As a reference point, ZrNbMoIr2 has an ML-estimated indentation hardness of 136 HV.